Estimates, from a fitted model

# ML-estimated Debye characteristic temperature [K]; ML-estimated fusion temperature [kelvins]
silver tantalum selenide (AgTaSe5): 171 1009
GaSn intermetallic: 229 395
Ca0.8La0.2FeAs2: 302 1460
PrBeGe3: 298 1237
Ca4GeP: 350 1611
MgPd1.25Sb0.8Ga0.2: 258 1300
Ba0.8Sn0.09Se0.91S0.2: 191 1518
I4/mmm SrCu2As1.92Sb0.08: 253 1294
V3SiN: 558 2107
C2/c Y2SO6: 462 1780
ErCoBi2: 183 1309
HoNi4Ga0.99Si0.01: 353 1523
scandium tin sulfide (Sc5SnS5): 405 1895
Hf2Ni0.45Fe0.55 intermetallic: 205 1483
lithium germanide (Li31Ge20): 379 992
TbCGe3: 335 1300